Surrogate-model predictions

formula  case  functional  binding energy (attraction positive) for Ge_Al(+1) + K_Al(-1) → Ge_Al–K_Al(0) [eV]
zinc-blende AlAs  complex of the Ge_Al substitutional defect and K occupying one Al site at nearest-neighbour separation  ML-HSE06  0.55